Neural-network predictions for real and hypothetical materials

Calculations on hexagonal Co3MnSnTi3Zr2 [P-6m2, hexagonal] with ML-DFT (r2SCAN) yield an interband part of Im ε(ω) at a photon energy of 5 eV of 10.

Calculations on tetragonal Er2Pd3Si5 [I4mm, tetragonal] with ML-DFT (r2SCAN) yield an interband part of Im ε(ω) at a photon energy of 5 eV of 8.5.

Calculations on monoclinic GaIn5Te12Y4 [P2/c, monoclinic] with ML-r2SCAN+rVV10 yield an interband part of Im ε(ω) at a photon energy of 5 eV of 9.

Calculations on monoclinic Ag2AuLi7 [Cm, monoclinic] with ML-DFT (r2SCAN) yield an interband part of Im ε(ω) at a photon energy of 5 eV of 2.2.

With ML-DFT (r2SCAN), we obtain for monoclinic LaMg3Sn2 [C2/m, monoclinic] an interband part of Im ε(ω) at a photon energy of 5 eV of 5.1.

With ML-DFT (r2SCAN), we obtain for monoclinic Au2Rh5Zr [C2/c, monoclinic] an interband part of Im ε(ω) at a photon energy of 5 eV of 7.0.

Calculations on Na3Al12Co3Ni8Pd [Pmma] with ML-DFT (r2SCAN) yield an interband part of Im ε(ω) at a photon energy of 5 eV of 6.5.

Calculations on cubic AgHf3N [Pm-3m, cubic] with ML-DFT (r2SCAN) yield an interband part of Im ε(ω) at a photon energy of 5 eV of 6.6.

With ML-DFT (r2SCAN), we obtain for orthorhombic La2Rh5Si4 [Fmmm, orthorhombic] an interband part of Im ε(ω) at a photon energy of 5 eV of 8.0.

Calculations on Ti2Pd9Si [P4/mmm] with ML-DFT (r2SCAN) yield an interband part of Im ε(ω) at a photon energy of 5 eV of 6.4.

Calculations on monoclinic MgPt6Ti3 [Cm, monoclinic] with ML-DFT (r2SCAN) yield an interband part of Im ε(ω) at a photon energy of 5 eV of 10.

Calculations on BaIr2B2 [Fddd] with ML-DFT (r2SCAN) yield an interband part of Im ε(ω) at a photon energy of 5 eV of 7.1.

With ML-DFT (r2SCAN), we obtain for tetragonal Ru4SbZn2Zr [P4/mmm, tetragonal] an interband part of Im ε(ω) at a photon energy of 5 eV of 10.

With ML-r2SCAN+rVV10, we obtain for monoclinic Ba8GaPPd2 [Cm, monoclinic] an interband part of Im ε(ω) at a photon energy of 5 eV of 3.3.

Calculations on Ti2Ir4Pd5RuPt6 [P1] with ML-DFT (r2SCAN) yield an interband part of Im ε(ω) at a photon energy of 5 eV of 6.0.

Calculations on hexagonal La8Ni8P15Y7 [P63mc, hexagonal] with ML-DFT (r2SCAN) yield an interband part of Im ε(ω) at a photon energy of 5 eV of 9.